Approximate values: calculated results with some random noise added.

As for the complex formed by aluminum on the gallium site and a vacancy on the zinc sublattice in monoclinic InGaZnO₄ (P2/m, ordered alloy phase) (remark: Al_Ga–v_Zn can rearrange into a lower defect), the complex binding energy for (Al_Ga–V_Zn)²⁻ formed from Al_Ga⁰ + V_Zn²⁻ (energy cost of separating the pair) with approximate r2SCAN comes out at -0.01 eV.
If you need the barrier height for holes going from Al₀.₅Ga₀.₅Sb to InAs for a Ga₀.₅Al₀.₅Sb/InAs heterostructure, strained to GaSb (001), approximate HSE06 + spin-orbit coupling gives 0.39 eV.
The approximate HSE06 number for the (2−/3−) level's depth below the conduction band minimum of the complex formed by scandium on the gallium site and a vacancy on the gallium sublattice in GaN (remark: Sc_Ga–v_Ga can rearrange into a lower defect) is about 0.91 eV.
Note that the approximate r2SCAN migration barrier in all three dimensions for zirconium diffusing interstitially in garnet Y₃Al₅O₁₂ (q=+2) (remark: At the highest saddle the closed shell isn't the lowest electronic state; If the spin changes on the way, to 2 unpaired electrons, the barrier in r2SCAN could be as low as 1.94 eV; If the spin changes on the way, to 2 unpaired electrons, the barrier in HSE06 could be as low as 2.12 eV) is 2.64 eV.
The value we adopt for the approximate r2SCAN E_seg at the most stable site of a solid solution of rhenium in titanium at a temperature of 750 K is -0.5 eV.
For the complex formed by germanium on the gallium site and magnesium on the gallium site in GaN, the complex binding energy for neutral defects (energy cost of separating the pair) at the approximate HSE06 level of theory is 4.02 eV.
For C_Ge at the GaAs/Ge(001) heterointerface (1.55×10¹⁴ cm⁻²), the change in the band offsets of GaAs relative to Ge expected from approximate HSE06 is 0.1 eV.
At the approximate r2SCAN level, the three-dimensional diffusion barrier (upper limit) for bromine diffusing interstitially in monoclinic HfO₂ (q=+1) is 2.0 eV.
The GB segregation free energy obtained with approximate r2SCAN for a solid solution of tantalum in molybdenum at a temperature of 650 K is 0.3 eV.
Entry for the Ga-doped a-Ti₀.₃₃(Si,Ge)0.67/Si₀.₅Ge₀.₅ interface (sample 3, dopant on Si site 2 in layer 1, coordination 1 Ti + 3 Ge + 1 Si): approximate r²SCAN (VASP, relaxed) segregation energy ΔE_seg vs. bulk = -0.57 eV.
In the case of monolayer ZrSe₂ stacked on monolayer HfSeS (remark: this method failed a lab check: barrier for holes), the barrier height for holes going from HfSeS to ZrSe₂ from approximate r²SCAN+rVV10 with HSE06 band edges is 0.0 eV.
For reference, the approximate HSE06 complex binding energy for Fermi level at the host's own trapped hole's level (energy cost of separating the pair) for S on O's site next to W on Hf's site in monoclinic HfO2 (P21/c) (remark: S_O–W_Hf(+8) may not be converged; the host may rearrange around S_O–W_Hf(+8); S_O(+8) may not be converged; a level of S_O–W_Hf may be missing) is about -3.08 eV.
We consider TiS on Si(110) (remark: this method failed its lab check), for which the approximate r²SCAN with HSE06 band edges E_F − E_v at the interface is about 0.83 eV.
